Estimated by a model fitted to DFT

At the ML-estimated r²SCAN+rVV10 level, Fm-3m TiC(100) on Fd-3m LiGa(111) shows an ideal work of separation (W_sep) of 1.6 J m-2.